Estimates only: a machine-learned model predicted what each named method would give, and no value below is a calculation or measurement. Some random noise has been added.

Next is an interface holding 2.4 atoms/nm² of Cr between Al(111) and HfO2(001) (tetragonal zirconia structure) (remark: this method failed a lab check: a work of adhesion's change between two substrates), where estimated r2SCAN+rVV10 puts the interfacial work of separation (both surfaces relaxed, impurity retained by the one that binds it more strongly) at 1.2 J/m^2.
Estimated interfacial work of separation (both surfaces relaxed, impurity retained by the one that binds it more strongly) for an overlayer of Sn(100) on MoO2(100) (tugarinovite type) with S at 0.92 monolayer coverage at the buried interface (remark: this method has passed no lab check, and failed one on pairs that react) (estimated r2SCAN+rVV10): about 1.4 J/m^2.
Here the work of adhesion (energy per area to part the interface into relaxed surfaces, leaving the impurity where the energy is lower) for the Sb(0001)/TiSi2(001) (C54 structure) interface with 1.11 ML of O (remark: not checked against measurements) is given by estimated r²SCAN as about 0.1 J/m^2.
For a system consisting of an interface holding N at 6.4 atoms per nm² between Ru(0001) and In2O3(0001) (corundum structure) (remark: not checked against measurements), the estimated r²SCAN work of separation is 0.50 J/m^2.
With estimated r2SCAN+rVV10, the work of separation after relaxation for In(101) on Al-terminated AlB2(0001) (aluminium diboride type) with P at 0.57 monolayer coverage where the two meet (remark: this method has passed no lab check, and failed one on pairs that react) is 0.7 J/m^2.
Q: What is the estimated r2SCAN+rVV10 relaxed interfacial work of separation for Ni(001) on Mg-terminated KMgF3(001) (cubic perovskite type) with a sheet density of 6.4e14 B atoms per cm² where the two meet (remark: this method failed a lab check: a work of adhesion's change between two substrates)? A: 0.64 J/m^2.
Method: estimated r²SCAN; property: relaxed work of separation (cost per unit area of detaching the film, with the impurity on the more favourable face); structure: CuAu(101) on TaN(110) (rock salt structure) with P at an areal density of 13.5 nm^-2 trapped beneath the film (remark: not checked against measurements); value: 1.02 J/m^2.
The table lists the estimated r2SCAN+rVV10 interfacial work of separation for TiN(001) on TaN(001) (rock salt structure) with 9.1e14 atoms/cm² of N trapped beneath the film (remark: this method has passed no lab check, and failed one on pairs that react) as 2.3 J/m^2.
Note on Al(111) on Hf-terminated HfB2(0001) (aluminium diboride type) with 3.4e14 atoms/cm² of Cr trapped beneath the film (remark: not checked against measurements): film-substrate work of separation (including relaxation, with the impurity remaining on the surface where it is more stable) with estimated r²SCAN is 3.4 J/m^2.
At the estimated r2SCAN+rVV10 level, the relaxed interfacial work of separation for a layer of Au(111) on a substrate of Ti-terminated TiB2(0001) (aluminium diboride type) with Cl at an areal density of 1.8 nm^-2 sandwiched between them (remark: this method has passed no lab check, and failed one on pairs that react) is 3.5 J/m^2.
Estimated relaxed film-substrate work of separation for Ag(001) in contact with Mo2C(111) (ζ-Fe2N type) across an interface containing an amount of S equivalent to 2/3 ML (remark: not checked against measurements) (estimated r²SCAN): about 0.7 J/m^2.
The relaxed work of separation for Ta(110) bonded to YAlO3(100) (orthorhombic perovskite type) with Cl at an areal density of 5.3 nm^-2 in between (remark: this method failed a lab check: a work of adhesion's change between two substrates), according to estimated r2SCAN+rVV10, is 0.4 J/m^2.
With the estimated r2SCAN+rVV10 functional, the relaxed work of adhesion for LaScO3(100) (orthorhombic perovskite type) coated with Cu(111), with 5.1e14 F atoms per square centimetre at the boundary (remark: this method failed a lab check: a work of adhesion's change between two substrates) works out to 1.9 J/m^2.
Within estimated r²SCAN, the interfacial work of separation (both surfaces relaxed, impurity retained by the one that binds it more strongly) for SnO2(110) (rutile type) coated with Ti(0001), with 2/3 ML of Cr at the boundary (remark: not checked against measurements) comes to 5.3 J/m^2.
Result for a layer of Pt(111) on a substrate of Li2O(111) (antifluorite type) with 3.2e14 atoms/cm² of Cl sandwiched between them (remark: not checked against measurements), estimated r²SCAN level, work of separation (relaxed separated slabs minus the joined interface, per unit area, with the impurity on its preferred side): 0.3 J/m^2.
Evaluating the relaxed separation work for a layer of W(110) on a substrate of La2SiO5(-101) (X1 oxyorthosilicate type) with a sheet density of 3.5e14 O atoms per cm² sandwiched between them (remark: not checked against measurements) with estimated r²SCAN gives about 0.7 J/m^2.
